Y2MnBBi (P2/c), Y and Mn on each other's sites, charge: 0 by ML-r²SCAN => site-exchange energy for two neighboring atoms 2.63 eV
GaAlO3 (R3c, #161), one gallium and one aluminum atom with their lattice sites swapped, charge: 0 by ML-r²SCAN => site-exchange energy for two neighboring atoms 0.04 eV
PdAuZn (P6_3/mmc, #194), one zinc and one gold atom with their lattice sites swapped, charge: 0 by ML-r²SCAN => site-exchange energy for two neighboring atoms 0.44 eV
BeZnTe2 (P-4m2), Zn and Be on each other's sites, charge: 0 by ML-r2SCAN+rVV10 => site-exchange energy for two neighboring atoms -0.03 eV
ordered In0.25Ga0.75Ag3 (Amm2, #38), one silver and one gallium atom with their lattice sites swapped, charge: 0 by ML-r²SCAN => site-exchange energy for two neighboring atoms -0.11 eV
ScNiMg (Pmmm), Mg and Ni on each other's sites, charge: 0 by ML-r²SCAN => site-exchange energy for two neighboring atoms 1.06 eV
TaSiPb (F-43m, #216), one lead and one tantalum atom with their lattice sites swapped, charge: 0 by ML-r²SCAN => site-exchange energy for two neighboring atoms 2.32 eV
Ba2YSbO6 (C2/m, #12), one barium and one yttrium atom with their lattice sites swapped, charge: 0 by ML-r²SCAN => site-exchange energy for two neighboring atoms 3.52 eV
K2BaS12O12 (P2/c, #13), one barium and one potassium atom with their lattice sites swapped, charge: 0 by ML-r²SCAN => site-exchange energy for two neighboring atoms 0.15 eV
Ag6TiO4(SO4) (I4_1/amd, #141), one silver and one titanium atom with their lattice sites swapped, charge: 0 by ML-r²SCAN => site-exchange energy for two neighboring atoms 4.02 eV
Y3Mg4Ga12Ag (Pmma), Ag and Ga on each other's sites, charge: 0 by ML-r²SCAN => site-exchange energy for two neighboring atoms -0.09 eV
YNbO4 (C2/c), Y and Nb on each other's sites, charge: 0 by ML-r²SCAN => site-exchange energy for two neighboring atoms 2.26 eV
VSi (P213), V and Si on each other's sites, charge: 0 by ML-r²SCAN => site-exchange energy for two neighboring atoms 2.97 eV
La3Pd (Pnma, #62), one lanthanum and one palladium atom with their lattice sites swapped, charge: 0 by ML-r²SCAN => site-exchange energy for two neighboring atoms 2.12 eV
Sc5Si3 (P6_3/mcm, #193), one silicon and one scandium atom with their lattice sites swapped, charge: 0 by ML-r²SCAN => site-exchange energy for two neighboring atoms 5.08 eV
Ge3MnTe4 (P-4m2), Ge and Mn on each other's sites, charge: 0 by ML-r2SCAN+rVV10 => site-exchange energy for two neighboring atoms 0.25 eV